Estimates, from a fitted model

Columns: ML-estimated elastic constant C12 [GPa]; ML-estimated bulk modulus B [GPa]; ML-estimated Debye temperature Θ_D [kelvins]; ML-estimated formation enthalpy per atom [eV per atom]; ML-estimated isotropic shear modulus [gigapascals]
ZrB$_{11.28}$Ni$_{0.72}$ | 123 212 919 -0.30 170
LaO$_{2}$ | 111 146 412 -3.27 61
Zr(WSe4)2 | 18.6 23.4 166 -0.55 14
CrGe$_{2}$ | 40.5 118 467 -0.04 90
Al2.3Ni1.7 | 89 140 574 -0.59 90
BaNaF$_{3}$ | 31.0 55 352 -3.71 31
Tb2ReO5 | 103 167 409 -3.12 79
Zn$_{0.98}$Sc$_{0.02}$O$_{2}$H$_{2}$ | 45.4 39.2 351 -1.38 17
CsCl$_{0.25}$Br$_{0.75}$ | 9.6 16.3 151 -2.16 9
La$_{0.95}$Ce$_{0.05}$Br$_{1.57}$I$_{1.43}$ [P6$_{3}$/m, no. 176] | 17.9 27.1 156 -2.11 12
Hf$_{0.9}$Zr$_{0.1}$O$_{2}$ | 149 193 482 -3.89 100
GaP$_{0.99}$O$_{0.01}$ [P6$_{3}$mc, no. 186] | 57 87 436 -0.54 53
Ag$_{3}$Bi$_{3}$Cl$_{26}$K$_{6}$Zr$_{2}$ | 18.7 21.2 163 -1.60 7.9
Fe$_{0.79}$Cu$_{0.21}$ | 107 129 376 0.08 58
Cu$_{0.7}$Ni$_{0.3}$ [Fm$\bar{3}$m, no. 225] | 135 154 376 0.00 57
LaHf$_{6}$N$_{9}$ | 140 204 449 -1.83 120
YH | 41.2 66 385 -0.62 40
NI$_{3}$ | 7.1 8.4 102 0.35 5.3
Ni$_{1.78}$Ir$_{0.22}$ | 164 208 419 -0.01 90
NbVSb | 106 126 298 -0.30 60
La$_{2}$Ti$_{2}$S$_{7}$ | 51 70 318 -1.94 34
Ni3Te | 114 132 266 -0.17 42
CoCl | 28.8 30.2 216 -0.71 14
BaF$_3$K | 22.8 40.1 281 -3.67 19